SrMo$_{3}$S$_{4}$ [P$\bar{1}$, #2] | ML-r²SCAN with spin–orbit coupling | r2SCAN gap with the coupling 1.19 eV
Cs$_{14}$GaPt$_{7}$Se$_{8}$S$_{8}$ [Imm2, #44] | ML-r²SCAN with spin–orbit coupling | r2SCAN gap with the coupling 0.53 eV
Si$_{2}$AsP$_{2}$HO$_{12}$ [P4/m, #83] | ML-r²SCAN with spin–orbit coupling | r2SCAN gap with the coupling 4.68 eV
Ba$_{2}$Ca$_{3}$Nb$_{6}$SnO$_{21}$ [P$\bar{3}$m1, #164] | ML-r²SCAN with spin–orbit coupling | r2SCAN gap with the coupling 1.64 eV
KIF$_{4}$ [C2/c, #15] | ML-r²SCAN with spin–orbit coupling | r2SCAN gap with the coupling 3.50 eV
Sr$_{2}$PtTiO$_{6}$ [Fm$\bar{3}$m, #225] | ML-r²SCAN with spin–orbit coupling | r2SCAN gap with the coupling 1.39 eV
Br4Au2BiAl [Amm2] | ML-r²SCAN with spin–orbit coupling | r2SCAN gap with the coupling 1.14 eV
AlHfNbO6 [P42nm] | ML-r²SCAN with spin–orbit coupling | r2SCAN gap with the coupling 2.88 eV
BaCaTi2O6 [Pmc21] | ML-r²SCAN with spin–orbit coupling | r2SCAN gap with the coupling 2.68 eV
BaSeO3 [P21/m] | ML-r²SCAN with spin–orbit coupling | r2SCAN gap with the coupling 4.29 eV
Se9F7NO4 [P21] | ML-r²SCAN with spin–orbit coupling | r2SCAN gap with the coupling 2.43 eV
Ga$_{2}$HfO$_{5}$ [Cc, #9] | ML-r²SCAN with spin–orbit coupling | r2SCAN gap with the coupling 3.83 eV
Cs$_{2}$NaScF$_{6}$ [P2$_{1}$, #4] | ML-r²SCAN with spin–orbit coupling | r2SCAN gap with the coupling 7.75 eV
Ca$_{7}$Si$_{2}$O$_{8}$(OH)$_{6}$ [P6$_{3}$, #173] | ML-r²SCAN with spin–orbit coupling | r2SCAN gap with the coupling 5.07 eV
Ba2CdS3 [Pnma] | ML-r²SCAN with spin–orbit coupling | r2SCAN gap with the coupling 2.54 eV
CsCO2I [P21/m] | ML-r²SCAN with spin–orbit coupling | r2SCAN gap with the coupling 4.06 eV
ordered Mg$_{0.75}$Hg$_{0.25}$S [Pmn2$_{1}$, #31] | ML-r²SCAN with spin–orbit coupling | r2SCAN gap with the coupling 2.67 eV
argyrodite-type Ag$_{7}$TaS$_{6}$ [Pc, #7] | ML-r²SCAN with spin–orbit coupling | r2SCAN gap with the coupling 1.07 eV
Ba$_{4}$Ti$_{3}$O$_{10}$ [P1, #1] | ML-r²SCAN with spin–orbit coupling | r2SCAN gap with the coupling 2.79 eV
C16H14N2O4Zn [P-1] | ML-r²SCAN with spin–orbit coupling | r2SCAN gap with the coupling 3.06 eV
BaAg2HfSe4 [I222] | ML-r²SCAN with spin–orbit coupling | r2SCAN gap with the coupling 0.95 eV
K$_{3}$Ca$_{2}$F$_{7}$ [I4/mmm, #139] | ML-r²SCAN with spin–orbit coupling | r2SCAN gap with the coupling 6.95 eV
Ra3V6Te2O22 [P212121] | ML-r²SCAN with spin–orbit coupling | r2SCAN gap with the coupling 3.06 eV
cubic ScF$_{3}$ | ML-r²SCAN with spin–orbit coupling | r2SCAN gap with the coupling 7.20 eV